Machine-learning estimates, not calculations

| Crystal | System | Method | Binding energy (positive if they attract) (v_Hf(-3) + Cu_i(+2) → v_Hf–Cu_i(-1)) [eV] |
|---|---|---|---|
| monoclinic HfO2 | complex of a Hf vacancy and a Cu_i interstitial | estimated HSE06 | 4.41 |